Machine-learning estimates, not calculations

Calculations on OsO2(110) covered by Cd(0001) with ML-estimated r2SCAN+rVV10 (remark: this method has passed no lab check, and failed one on pairs that react) yield an interfacial cleavage energy of 1.3 J m⁻².

Calculations on Pt2Te3(0001) (R-3m)/Ir2Si(001) (Pnma) with ML-estimated r2SCAN+rVV10 yield a work of separation (WoS) of 1.4 J m⁻².

With ML-estimated r2SCAN+rVV10, we obtain for ZrTe2(0001) (P-3m1)/BeS(110) (F-43m) (remark: this method failed a lab check: work of separation) a work of separation (WoS) of 0.3 J m⁻².

With ML-estimated r2SCAN+rVV10, we obtain for Fm-3m Na2S(111) on P-3m1 MgBr2(0001) a work of separation (WoS) of 0.2 J m⁻².